Estimated by a model fitted to DFT

At the ML-predicted DFT-HSE06 level, Mg on Ga's site next to Ti on Ga's site in zinc-blende GaAs (space group F-43m) shows a pair binding energy for (Mg_{Ga}-Ti_{Ga}) (q = 0) formed from Mg_{Ga} (q = -1) + Ti_{Ga} (q = +1) (positive if bound) of 0.34 eV.
At the surrogate DFT-HSE06 level, a pair made of a Si-site vacancy and Ba at the C position in 4H-SiC (space group #186) shows a pair binding energy for (Ba_{C}-V_{Si}) (q = +1) formed from Ba_{C} (q = +1) + V_{Si} (q = 0) (positive if bound) of 6.22 eV.
At the ML-predicted DFT-HSE06 level, a pair made of H in an interstitial position and Cr in an interstitial position in diamond cubic Si (space group #227) shows a pair binding energy for (Crᵢ-Hᵢ) (q = +1) formed from Crᵢ (q = +1) + Hᵢ (q = 0) (positive if bound) of 1.21 eV.
According to estimated DFT-HSE06, a pair made of Sc at the Si position and Ge at the Si position in α-quartz SiO₂ (remark: shallow levels aren't counted) has a (-/0) CTL below the CBM of 6.26 eV.
At the estimated DFT-r2SCAN level, diffusion of interstitial Pd in polar orthorhombic HfO₂ (charge state +1) shows a migration barrier of 1.7 eV.
At the ML-DFT-HSE06 level, interstitial K next to interstitial O in beta-Ga2O3 (space group C2/m) shows a pair binding energy for (Kᵢ-Oᵢ) (q = +2) formed from Kᵢ (q = +1) + Oᵢ (q = +1) (positive if bound) of -0.12 eV.
At the ML-DFT-HSE06 level, a pair made of Ti at the Al position and Na at the Al position in wurtzite AlN (space group #186) shows a pair binding energy for (Na_{Al}-Ti_{Al}) (q = -1) formed from Na_{Al} (q = -2) + Ti_{Al} (q = +1) (positive if bound) of 1.38 eV.
According to ML-DFT-HSE06, a pair made of vanadium in an interstitial position and Ga at the Al position in sapphire (Al₂O₃) (remark: shallow levels aren't counted) has a (2+/3+) CTL above the VBM of 2.26 eV.